Estimated by a model fitted to DFT

Calculations on trigonal PtS2(0001) with a monoclinic Nb2Se(001) overlayer with ML-predicted r2SCAN+rVV10 (remark: this method failed a lab check: work of separation) yield an ideal work of separation (W_sep) of 0.71 J/m².